Estimates, from a fitted model

Lab notebook, p. 12: Fe3Sb2Br4Se4, ML-estimated ε_0 = 9.7

Lab notebook, p. 12: rhombohedral MgZrS3 (R-3), ML-estimated ε_0 = 18.2

Lab notebook, p. 12: KGaS2, ML-estimated ε_0 = 7.3

Lab notebook, p. 12: Pb0.94Hg0.06I2, ML-estimated ε_0 = 21.5